Surrogate-model predictions

{"compound": "wurtzite GaN", "system": "nearest-neighbour pair of substitutional Ca on the Ga site and one La atom in place of a host Ga atom", "method": "ML-predicted HSE06", "binding energy evaluated at mid-gap [eV]": -0.03}
{"compound": "zinc-blende CdTe", "system": "complex of a Cu atom occupying a Cd site and Y substituting for Cd", "method": "surrogate HSE06", "remark": "shallow levels aren't counted", "charge transition level (+1/0) below the conduction band minimum [eV]": 1.48}
{"compound": "In0.5Ga0.5As, with In and Ga in alternate (001) planes (the real alloy is mostly random)", "system": "Ge on Ga's site next to Li on In's site", "method": "ML-estimated HSE06", "neutral-state association energy [eV]": 0.98}
{"compound": "zinc-blende SiC", "system": "complex of As in place of one Si atom and a vacancy on the C site", "method": "ML-estimated HSE06", "remark": "shallow levels aren't counted", "transition level above valence band (+1/0) [eV]": 1.94}
{"compound": "ferroelectric orthorhombic HfO2", "system": "first-neighbour pair formed by the Hf vacancy and Re at a site normally held by Hf", "method": "estimated HSE06", "remark": "shallow levels aren't counted", "ε(-2/-3) above the valence band maximum [eV]": 3.55}
{"compound": "bromellite (BeO)", "system": "In at a site normally held by Be immediately neighbouring substitutional Ag on the Be site", "method": "ML-HSE06", "remark": "shallow levels aren't counted", "0/-2 level relative to the VBM [eV]": 7.65}
{"compound": "wurtzite AlN", "space_group": "P63mc", "system": "Fe occupying one Al site immediately neighbouring Be on the Al sublattice", "method": "surrogate HSE06", "remark": "shallow levels aren't counted", "ε(-1/-2) measured down from the conduction band edge [eV]": 1.66}
{"compound": "bixbyite In2O3", "system": "W_In-Cr_i pair", "method": "ML-estimated HSE06", "defect-pair binding energy for W_In(+3) + Cr_i(0) + e⁻ → W_In–Cr_i(+2) [eV]": 0.81}
{"compound": "monoclinic ZrO2", "system": "Se on O's site next to a vacancy of O", "method": "surrogate HSE06", "remark": "shallow levels aren't counted", "ε(+6/+4) referenced to the valence band edge [eV]": 0.42}
{"compound": "bulk 2H-MoS2", "system": "Re-on-Mo substitution as a nearest neighbour of Sn substituting for Mo", "method": "ML-HSE06", "binding energy (positive if they attract) (Re_Mo(+1) + Sn_Mo(-1) → Re_Mo–Sn_Mo(0)) [eV]": 0.43}
{"compound": "alpha-quartz SiO2", "space_group": "P3221", "system": "nearest-neighbour pair of Be on the Si sublattice and Mg occupying one Si site", "method": "estimated HSE06", "binding energy of the complex formed via Be_Si(-2) + Mg_Si(-2) → Be_Si–Mg_Si(-4) [eV]": -2.76}
{"compound": "2H-WS2", "system": "F atom occupying a S site beside Ag replacing a W atom", "method": "ML-predicted HSE06", "remark": "shallow levels aren't counted", "-1/-2 thermodynamic level (from VBM) [eV]": 0.88}
{"compound": "cubic ZnS", "system": "tin atom occupying a zinc site next to a Zn_i interstitial", "method": "surrogate HSE06", "energy released by the reaction Sn_Zn(0) + Zn_i(+2) → Sn_Zn–Zn_i(+2) [eV]": 0.69}
{"compound": "Hf0.5Zr0.5O2 in hafnia's polar orthorhombic form, with Hf and Zr in alternate (001) planes", "system": "Ta_Zr-V_Zr complex", "method": "ML-HSE06", "defect-pair binding energy for Ta_Zr(+1) + v_Zr(-2) → Ta_Zr–v_Zr(-1) [eV]": 0.55}
{"compound": "β-Ga2O3", "space_group": "C2/m", "system": "Sr substituting for Ga next to an extra, interstitial C atom", "method": "estimated HSE06", "association energy for Sr_Ga(-1) + C_i(+2) → Sr_Ga–C_i(+1) [eV]": 1.12}
{"compound": "Ir", "space_group": "Fm-3m", "system": "interstitial F atoms, fcc", "method": "surrogate r2SCAN", "migration energy [eV]": 0.55}